Surrogate-model predictions

{"compound": "HfZrO4 (hafnium zirconium oxide)", "space_group": "Pc, no. 7", "system": "defect pair of lutetium incorporated on the zirconium sublattice and magnesium incorporated on the hafnium sublattice, ordered alloy phase", "method": "ML-HSE06", "remark": "shallow levels aren't counted", "(0/−1) defect level below the bottom of the conduction band [eV]": 4.54}
{"compound": "4H-SiC", "space_group": "P63mc, no. 186", "system": "defect pair of sulfur incorporated on the carbon sublattice and the nickel interstitial", "method": "surrogate HSE06", "remark": "shallow levels aren't counted", "(+2/+1) defect level below the bottom of the conduction band [eV]": 1.3}
{"compound": "o-HfO2", "space_group": "Pca21, no. 29", "system": "defect pair of carbon incorporated on the oxygen sublattice and lutetium incorporated on the hafnium sublattice", "method": "ML-HSE06", "remark": "shallow levels aren't counted", "(+2/+1) defect level below the bottom of the conduction band [eV]": 3.03}
{"compound": "wurtzite BeO", "system": "defect pair of lanthanum incorporated on the beryllium sublattice and tantalum incorporated on the beryllium sublattice", "method": "ML-estimated HSE06", "remark": "shallow levels aren't counted", "(0/−1) defect level below the bottom of the conduction band [eV]": 1.81}
{"compound": "2H-MoS2", "system": "defect pair of nitrogen incorporated on the sulfur sublattice and scandium incorporated on the molybdenum sublattice", "method": "ML-estimated HSE06", "remark": "shallow levels aren't counted", "(−1/−2) defect level below the bottom of the conduction band [eV]": 0.72}
{"compound": "C", "space_group": "Fd-3m", "system": "interstitial Cr next to interstitial O", "method": "ML-predicted HSE06", "remark": "shallow levels aren't counted", "(0/−1) defect level below the bottom of the conduction band [eV]": 1.58}
{"compound": "wurtzite GaN", "space_group": "P63mc", "system": "Si on N's site next to interstitial Li", "method": "estimated HSE06", "remark": "shallow levels aren't counted", "(+2/+1) defect level below the bottom of the conduction band [eV]": 2.42}
{"compound": "Si2N2O", "space_group": "Cmc21, no. 36", "system": "defect pair of iron incorporated on the silicon sublattice and selenium incorporated on the nitrogen sublattice", "method": "ML-predicted HSE06", "remark": "shallow levels aren't counted", "(+1/0) defect level below the bottom of the conduction band [eV]": 6.16}
{"compound": "rock salt MgO", "system": "defect pair of arsenic incorporated on the oxygen sublattice and the chromium interstitial", "method": "surrogate HSE06", "remark": "shallow levels aren't counted", "(+6/+5) defect level below the bottom of the conduction band [eV]": 6.48}
{"compound": "cubic Y2O3", "space_group": "Ia-3", "system": "Sb on Y's site next to a vacancy of O", "method": "estimated HSE06", "remark": "shallow levels aren't counted", "(+1/0) defect level below the bottom of the conduction band [eV]": 1.91}
{"compound": "alpha-Al2O3", "system": "defect pair of titanium incorporated on the aluminum sublattice and the lithium interstitial", "method": "ML-HSE06", "remark": "shallow levels aren't counted", "(+2/+1) defect level below the bottom of the conduction band [eV]": 4.54}
{"compound": "diamond cubic Si", "space_group": "Fd-3m", "system": "interstitial C next to interstitial K", "method": "estimated HSE06", "remark": "shallow levels aren't counted", "(+1/0) defect level below the bottom of the conduction band [eV]": 0.49}
{"compound": "β-Ga2O3", "system": "defect pair of arsenic incorporated on the gallium sublattice and an oxygen-site vacancy", "method": "ML-HSE06", "remark": "shallow levels aren't counted", "(+4/+2) defect level below the bottom of the conduction band [eV]": 2.51}
{"compound": "sphalerite (ZnS)", "system": "defect pair of carbon incorporated on the sulfur sublattice and the beryllium interstitial", "method": "ML-HSE06", "remark": "shallow levels aren't counted", "(+1/0) defect level below the bottom of the conduction band [eV]": 2.84}
{"compound": "monoclinic ZrO2", "space_group": "P21/c, no. 14", "system": "defect pair of beryllium incorporated on the zirconium sublattice and beryllium incorporated on the zirconium sublattice", "method": "ML-estimated HSE06", "remark": "shallow levels aren't counted", "(+1/0) defect level below the bottom of the conduction band [eV]": 4.69}
{"compound": "anatase (TiO2)", "system": "defect pair of magnesium incorporated on the titanium sublattice and the potassium interstitial", "method": "ML-HSE06", "remark": "shallow levels aren't counted", "(+2/+1) defect level below the bottom of the conduction band [eV]": 2.95}
{"compound": "hexagonal BN", "system": "defect pair of niobium incorporated on the boron sublattice and phosphorus incorporated on the nitrogen sublattice", "method": "estimated HSE06", "remark": "shallow levels aren't counted", "(+1/0) defect level below the bottom of the conduction band [eV]": 2.98}
{"compound": "HfSiO4", "space_group": "I41/amd, no. 141", "system": "defect pair of lanthanum incorporated on the silicon sublattice and an oxygen-site vacancy", "method": "ML-HSE06", "remark": "shallow levels aren't counted", "(−2/−3) defect level below the bottom of the conduction band [eV]": 0.41}
{"compound": "bixbyite In2O3", "system": "defect pair of calcium incorporated on the indium sublattice and calcium incorporated on the indium sublattice", "method": "ML-predicted HSE06", "remark": "shallow levels aren't counted", "(+1/0) defect level below the bottom of the conduction band [eV]": 1.96}
{"compound": "tungstenite (WS2)", "space_group": "P63/mmc, no. 194", "system": "defect pair of iron incorporated on the tungsten sublattice and antimony incorporated on the tungsten sublattice", "method": "estimated HSE06", "remark": "shallow levels aren't counted", "(−1/−3) defect level below the bottom of the conduction band [eV]": 0.09}
{"compound": "zinc blende SiGe", "system": "defect pair of bismuth incorporated on the germanium sublattice and a silicon-site vacancy, ordered alloy phase", "method": "ML-estimated HSE06", "remark": "shallow levels aren't counted", "(−1/−2) defect level below the bottom of the conduction band [eV]": 0.26}
{"compound": "wurtzite AlN", "space_group": "P63mc", "system": "Ni on Al's site next to interstitial Li", "method": "ML-predicted HSE06", "remark": "shallow levels aren't counted", "(−1/−2) defect level below the bottom of the conduction band [eV]": 0.01}
{"compound": "quartz (SiO2)", "space_group": "P3221, no. 154", "system": "defect pair of carbon incorporated on the oxygen sublattice and yttrium incorporated on the silicon sublattice", "method": "ML-estimated HSE06", "remark": "shallow levels aren't counted", "(−1/−2) defect level below the bottom of the conduction band [eV]": 1.95}
{"compound": "zinc-blende GaAs", "space_group": "F-43m", "system": "K on Ga's site next to O on As's site", "method": "ML-estimated HSE06", "remark": "shallow levels aren't counted", "(0/−1) defect level below the bottom of the conduction band [eV]": 1.05}
{"compound": "alpha-quartz GeO2", "system": "defect pair of arsenic incorporated on the oxygen sublattice and boron incorporated on the germanium sublattice", "method": "estimated HSE06", "remark": "shallow levels aren't counted", "(+4/+2) defect level below the bottom of the conduction band [eV]": 4.66}
{"compound": "ceria (CeO2)", "space_group": "Fm-3m", "system": "Fe on Ce's site next to interstitial Na", "method": "surrogate HSE06", "remark": "shallow levels aren't counted", "(+3/+2) defect level below the bottom of the conduction band [eV]": 3.26}
{"compound": "ZnTe (zinc telluride)", "space_group": "F-43m, no. 216", "system": "defect pair of titanium incorporated on the zinc sublattice and the cobalt interstitial", "method": "ML-HSE06", "remark": "shallow levels aren't counted", "(+2/+1) defect level below the bottom of the conduction band [eV]": 1.88}
{"compound": "zinc blende InP", "system": "defect pair of arsenic incorporated on the indium sublattice and lanthanum incorporated on the indium sublattice", "method": "ML-HSE06", "remark": "shallow levels aren't counted", "(+2/+1) defect level below the bottom of the conduction band [eV]": 0.77}
{"compound": "B4 ZnO", "system": "defect pair of carbon incorporated on the oxygen sublattice and fluorine incorporated on the oxygen sublattice", "method": "estimated HSE06", "remark": "shallow levels aren't counted", "(+1/0) defect level below the bottom of the conduction band [eV]": 1}
{"compound": "cubic Sc2O3", "system": "defect pair of hafnium incorporated on the scandium sublattice and manganese incorporated on the scandium sublattice", "method": "ML-predicted HSE06", "remark": "shallow levels aren't counted", "(−1/−2) defect level below the bottom of the conduction band [eV]": 0.07}
{"compound": "cubic BAs", "space_group": "F-43m, no. 216", "system": "defect pair of arsenic on the boron site and lanthanum incorporated on the boron sublattice", "method": "ML-HSE06", "remark": "shallow levels aren't counted", "(+2/+1) defect level below the bottom of the conduction band [eV]": 0.96}
{"compound": "InGaZnO4 (indium gallium zinc oxide)", "space_group": "P2/m, no. 10", "system": "defect pair of indium on the zinc site and a native oxygen interstitial, ordered alloy phase", "method": "ML-estimated HSE06", "remark": "shallow levels aren't counted", "(+1/−1) defect level below the bottom of the conduction band [eV]": 1.01}